Calculated results with some random noise added

Formula; Symmetry; System; Functional; Remark; Result
monoclinic HfO2; -; empty O lattice site with a single Zr atom replacing Hf as its nearest neighbour; approximate HSE06; -; binding energy (positive if they attract) (Fermi level at the host's own trapped hole's level) 0.15 eV
bixbyite In2O3; -; Mg_In substitutional defect adjacent to the Al_In substitutional defect; approximate HSE06; "the host may rearrange around Al_In–Mg_In(+2); the host may rearrange around Mg_In(+1)"; complex binding energy, Al_In(+1) + Mg_In(+1) → Al_In–Mg_In(+2) 0.28 eV
β-Ga2O3; -; Fe substituting for Ga and a single Li interstitial on neighbouring sites; approximate HSE06; -; reaction energy gain for Fe_Ga(-1) + Li_i(+1) → Fe_Ga–Li_i(0) 0.77 eV
baddeleyite (ZrO2); -; La-on-Zr substitution and substitutional Y on the Zr site on neighbouring sites; approximate HSE06; -; binding energy (positive if they attract) (Fermi level at mid-gap) -0.2 eV
bixbyite Y2O3; -; Zr_Y-H_i pair; approximate HSE06; -; binding energy of the pair in charge state 0 0.54 eV
alpha-quartz SiO2; P3221; complex of a sulfur atom occupying an oxygen site and a hydrogen atom at an interstitial site; approximate HSE06; -; binding energy (positive if they attract) (Fermi level at mid-gap) -0.02 eV
argutite (GeO2); -; V_Ge-V_O pair; approximate HSE06; "the host may rearrange around v_Ge–v_O(+1); v_Ge–v_O can rearrange into a lower defect; the host may rearrange around v_Ge(-1); v_Ge can rearrange into a lower defect"; binding energy (positive if they attract) (v_Ge(-1) + v_O(+2) → v_Ge–v_O(+1)) 2.66 eV
wurtzite GaN; -; O_N-V_Ga pair; approximate HSE06; -; energy released by the reaction O_N(+1) + v_Ga(-1) → O_N–v_Ga(0) 1.61 eV
wurtzite AlN; -; Y at a site normally held by Al immediately neighbouring Li on the Al sublattice; approximate HSE06; -; pair binding energy (Li_Al(-1) + Y_Al(0) → Li_Al–Y_Al(-1)) 0.2 eV
Hf0.5Zr0.5O2 in hafnia's polar orthorhombic form, with Hf and Zr in alternate (001) planes; -; F on O's site next to Y on Zr's site; approximate HSE06; -; neutral-state association energy 4.78 eV
wurtzite ZnO; -; complex of Cl on the O site and Ga replacing a Zn atom; approximate HSE06; -; binding energy for Cl_O(+1) + Ga_Zn(+1) → Cl_O–Ga_Zn(+2) -0.53 eV
hexagonal La2O3; -; nearest-neighbor pair of Sr replacing a La atom and Si in place of one La atom; approximate HSE06; "the host may rearrange around Si_La–Sr_La(+2); the host may rearrange around Sr_La(+1)"; binding energy (positive if they attract) (Si_La(+1) + Sr_La(+1) → Si_La–Sr_La(+2)) 0.86 eV